Predictions of a model fitted to DFT

ZrGe2 on AlSb(110) by ML-DFT-r2SCAN => interfacial energy 0.82 J/m2